Estimated by a model fitted to DFT

{"formula": "P63/mmc Ti2GaN(0001) on P6/mmm YCu5(0001)", "xc": "surrogate r²SCAN+rVV10", "work of separation [J/m²]": 4.6}
{"formula": "hexagonal LaZn5(11-21)/CsCl-type HoHg(111) interface", "xc": "surrogate r²SCAN+rVV10", "work of separation [J/m²]": 2.3}
{"formula": "B2 TbMg(100)/cubic LaS(100) interface", "xc": "surrogate r²SCAN+rVV10", "work of separation [J/m²]": 1.3}
{"formula": "bcc Nb(110)/orthorhombic Ag5SbS4(010) interface", "xc": "surrogate r²SCAN+rVV10", "remark": "this method failed a lab check: work of separation", "work of separation [J/m²]": 3}
{"formula": "hexagonal NbN(10-10)/rhombohedral RbTbS2(10-14) interface", "xc": "surrogate r²SCAN+rVV10", "remark": "this method failed a lab check: work of separation", "work of separation [J/m²]": 0.7}
{"formula": "bcc Mo(100)/hexagonal Ti5Si3(10-10) interface", "xc": "surrogate r²SCAN+rVV10", "work of separation [J/m²]": 5}
{"formula": "P4/mmm CuAu(101) on I-42m Cu2CdSnS4(001)", "xc": "surrogate r²SCAN+rVV10", "remark": "this method failed a lab check: work of separation", "work of separation [J/m²]": 0.9}
{"formula": "I-42d SiO2(100) on Pnma Ca2Ge(001)", "xc": "surrogate r²SCAN+rVV10", "work of separation [J/m²]": 3}